amorphous Si74Sr15Y11 oxynitride with 35% N was studied in an ML model of a learned potential, where its density equals 3.25 g/cm³.
Within an ML model of a learned potential, a-Sb$_{17}$Ge$_{10}$Se$_{54}$S$_{19}$ is found to have a density of 4.25 g/cm³.
a-Si$_{0.64}$Mg$_{0.36}$O$_{1.036}$N$_{0.403}$ was studied in an ML model of a learned potential, where its density equals 2.70 g/cm³.
Within an ML model of a learned potential, a-Ge$_7$Si$_{12}$Sb$_7$Se$_{54}$S$_{20}$ is found to have a density of 3.48 g/cm³.